Surrogate-model predictions

[estimated HSE06] bixbyite Y2O3, Li_Y-O_i complex: pair binding energy (Li_Y(-2) + O_i(0) → Li_Y–O_i(-2)) = 0.61 eV
[estimated HSE06] hexagonal BN, nearest-neighbor pair of an extra, interstitial F atom and an As atom occupying a B site (remark: shallow levels aren't counted): thermodynamic 0/-1 level above the valence band = 3.71 eV
[ML-predicted HSE06] 2H-MoS2, one N atom in an interstitial position immediately neighbouring one Ta atom in place of a host Mo atom: binding energy (Fermi level at the conduction band's bottom) = -0.3 eV
[ML-estimated HSE06] 4H-SiC, Cl_Si-Ti_Si pair: fixed-charge binding energy for Cl_Si(0) + Ti_Si(0) → Cl_Si–Ti_Si(0) = 0.55 eV
[ML-HSE06] wurtzite ZnO, C_Zn-P_Zn complex: reaction energy gain for C_Zn(0) + P_Zn(+1) → C_Zn–P_Zn(+1) = 1.36 eV
[surrogate HSE06] wurtzite BeO (P63mc), complex of Mo replacing a Be atom and a Ni_i interstitial: pair binding energy at total charge +2 = -0.06 eV
[ML-HSE06] β-Si3N4, Ag on Si's site next to Zr on Si's site: binding energy (positive if they attract) (Ag_Si(-1) + Zr_Si(0) → Ag_Si–Zr_Si(-1)) = 0.49 eV
[ML-predicted HSE06] rock-salt MgO, F_O substitutional defect and the Cl_O substitutional defect side by side: neutral binding energy = 0.47 eV
[ML-estimated HSE06] ZrO2 (P42/nmc), interstitial cobalt diffusion, tetragonal, charge +1: hopping barrier for long-range diffusion = 2.13 eV
[surrogate HSE06] InGaZnO4 (P2/m), complex of the Mg-on-In substitution and interstitial N at nearest-neighbour separation, an ordered alloy (remark: shallow levels aren't counted): position of the +1/0 level above the VBM = 1.73 eV
[ML-HSE06] cubic AlAs, nearest-neighbor pair of In on the Al site and C in place of one Al atom (remark: shallow levels aren't counted): transition level above valence band (0/-1) = 1.62 eV
[ML-HSE06] HfO2 (Pca21), In_Hf-Li_Hf complex (remark: shallow levels aren't counted): +1/0 level, VBM-referenced = 0.64 eV